Estimates, from a fitted model

# ML-estimated band gap [electronvolts]; ML-estimated Debye temperature [K]; ML-estimated high-frequency dielectric constant; ML-estimated volume per atom [Å³ per atom]; ML-estimated static dielectric constant
Ca1 In2 O10 Ti3 3.3 550 5.1 11.4 57
Li7Cs0.1Rb0.9Si2O8 7.0 580 2.53 10.7 7.3
PPd0.85Ba0.15S (space group Pbcn) 1.3 300 10.9 18.7 14.5
In0.02TePb0.98 0.33 170 31.7 33 372
Mg1 O6 Ti2 V1 1.1 610 4.96 10.4 16.9
Sr0.95Ba0.05La2ZnO5 4.8 390 4.23 14.6 27.4
Be2 La2 S5 3.1 350 6.5 19.7 19.2
SrZn0.01Co0.99SO 1.4 300 4.96 17.9 12.1
In2 Na2 S6 Sn1 2.6 200 4.58 26 9.7
Ba2SiSb4S10 2.2 210 6.8 26 21.3
Ag1 Na3 Se8 Si3 2.5 190 5.0 26 9.0
Rb1 Se4 Tl3 1.2 130 8.0 30 17.8
Cr2 O6 Sc1 Tm1 2.9 580 4.79 10.5 19.7
Ag4 Hg1 S7 Si2 2.2 200 6.0 21 11.5
Al1 As2 Rb3 1.3 160 5.2 35 10.2
K2Ba(SeS3)2 2.4 200 4.54 28 8.6